ML-DFT-HSE06 predicts that ThCs2F8 (space group C2/m) has a predicted E_g of 4.3 eV.